Estimates, from a fitted model

Columns: ML-estimated melting point [K]; ML-estimated coefficient of linear thermal expansion [10⁻⁶/K]; ML-estimated thermal conductivity [W/m·K]; ML-estimated enthalpy of formation ΔH_f [eV/at.]; ML-estimated Debye characteristic temperature [K]
Y<sub>9</sub>Ho<sub>26</sub>Ru<sub>8</sub>: 1300 11.2 1.6 -0.29 200
MnPbZr (F-43m, no. 216): 1500 13.5 4.8 -0.27 260
KCBrO: 560 35.9 1.2 -1.3 170
SmCs<sub>3</sub>Cl<sub>6</sub>: 1100 31.5 0.62 -2.5 140
Yb<sub>2</sub>Mo<sub>2</sub>Se<sub>2</sub>O<sub>13</sub>: 1200 11.3 2.0 -2.2 310
Al<sub>5</sub>Ir<sub>3</sub>: 2000 9.4 33 -0.9 400
TeBr2: 490 32.1 1.0 -0.32 130
EuMgGeS₄: 1300 11.8 1.5 -1.4 280
Zn<sub>2</sub>CdI<sub>6</sub>: 690 21.4 0.79 -0.73 120
Mg<sub>0.63</sub>Zn<sub>0.37</sub>O: 2200 11.5 6.8 -2.6 710
Na<sub>9</sub>Sc<sub>3</sub>HgBr<sub>2</sub>Cl<sub>18</sub>: 780 29.0 0.77 -2.1 220
Br<sub>5</sub>K<sub>2</sub>Sm: 870 34.0 0.60 -2.1 150
LaO4: 1300 18.1 2.6 -2.0 340
CoW<sub>3</sub>: 2400 7.3 17 0.06 350
LuPd2: 1900 12.3 25 -0.9 240
iridium(II) sulfide: 1700 6.1 32 -0.36 280
thallium dilead pentabromide: 650 31.7 0.36 -1.0 110
F<sub>2</sub>Yb: 1700 18.6 2.7 -4.0 320
Sm<sub>6</sub>CdGe<sub>7</sub>O<sub>24</sub>: 1700 5.7 2.4 -2.8 410
BrO: 270 47.1 2.2 -0.07 140
YIn<sub>2</sub>: 1500 16.6 16 -0.56 230
Cu<sub>3</sub>Al<sub>2</sub>Se<sub>2</sub>: 1100 16.6 21 -0.45 260
Cu<sub>2</sub>GeO<sub>3</sub>: 1100 8.7 2.6 -1.2 320
ErCl<sub>0.3</sub>Br<sub>2.7</sub>: 1100 23.5 1.0 -2.2 140
TaPd: 2100 8.3 38 -0.34 290
KBaF₃ (Pm-3m): 1300 23.8 2.3 -3.7 280
Tl<sub>4</sub>Si<sub>3</sub>Pb: 580 18.2 13 0.19 130
K<sub>2</sub>LiSb: 960 31.8 1.6 -0.56 200
ScAs<sub>2</sub>: 1400 12.3 12 -0.9 360
Li<sub>9</sub>SnO<sub>3</sub>F<sub>5</sub>: 1100 21.9 2.2 -2.6 530
ordered InBr<sub>0.5</sub>Cl<sub>3.5</sub>: 460 29.7 0.9 -1.1 150
Rb<sub>3</sub>GdI<sub>6</sub> (Fm-3m, no. 225): 900 32.4 0.63 -1.7 110